Calculated results with some random noise added

Within approximate HSE06, the -3 state of Y-site Ga with an adjacent Y vacancy in rhombohedral YOF is found to have a migration barrier (within the (0 0 1) plane) of 3.13 eV. Within approximate r2SCAN, Be(i) with charge +2 in α-quartz SiO2 is found to have a hopping barrier for long-range diffusion (along [0 0 1]) of 0.42 eV. Within approximate r2SCAN meta-GGA, vanadium migration by the vacancy mechanism in TaC [Fm-3m] (rock-salt, on Ta's site, paired with a vacancy of Ta) (remark: The lowest form has the vacancy as far from the guest as the definition allows, so they may repel, and be kept together only by the definition) is found to have a barrier to long-range migration in three dimensions of 4.81 eV. Within approximate r2SCAN, vacancy-mediated Zn_Ca (V_Ca partner) in charge state -2 in fluorite CaF2 is found to have a kinetic barrier to long-range diffusion (in all three dimensions) of 2.32 eV. Mn_int, q = +2 in bixbyite Sc2O3 (unpaired electrons: 5) was studied in approximate HSE06, where its kinetic barrier to long-range diffusion (in all three dimensions) equals 1.19 eV. Within approximate HSE06, diffusing Hf interstitials in the 0 charge state in GaP (zinc-blende, unpaired electrons: 2) is found to have a migration barrier (in all three dimensions) of 1.01 eV. Within approximate r2SCAN, the Zr_Cu-V_Cu pair in Cu (fcc) is found to have a migration barrier (in all three dimensions) of 0.78 eV. Within approximate r2SCAN, Ga atom at an interstitial site carrying total charge +3 in Al2O3 (corundum) is found to have a migration barrier (in all three dimensions) of 2.56 eV. Within approximate r2SCAN, the +1 state of Li in interstitial configuration in rock-salt MgO is found to have a hopping barrier for long-range diffusion (in all three dimensions) of 1.88 eV. Within approximate r2SCAN, Be_i^+2 in BAs (zinc-blende) is found to have an activation energy for migration (in all three dimensions) of 1.29 eV. Within approximate HSE06, the S_Se–V_Se complex in the 0 charge state in bulk 2H-WSe2 is found to have a rate-limiting migration barrier (within the (0 0 1) plane) of 3.3 eV. Within approximate r2SCAN, Be hopping via vacancies in ZnSe [F-43m] (zinc-blende, on Zn's site, paired with a vacancy of Zn, charge -2) is found to have an energy barrier for diffusion (excluding formation) (in all three dimensions) of 2.16 eV. Interstitial Cl diffusion in GeO2 [P3121] (α-quartz, charge +1) was studied in approximate HSE06, where its migration energy (along [0 0 1]) equals 0.72 eV. The Mn interstitial [+2] in WS2 [P63/mmc] (bulk 2H, unpaired electrons: 5) was studied in approximate r2SCAN, where its hopping barrier for long-range diffusion (within the (0 0 1) plane) equals 0.99 eV. The +5 state of interstitial P in bixbyite In2O3 was studied in approximate r2SCAN (remark: r2SCAN's barrier changed by -0.57 eV from the smaller supercell to the larger, so it may not be converged in the cell's size), where its migration energy (in all three dimensions) equals 2.21 eV. Si on the Ga site paired with a Ga vacancy in the -2 charge state in GaN (wurtzite) was studied in approximate r2SCAN, where its migration energy (within the (0 0 1) plane) equals 3.52 eV.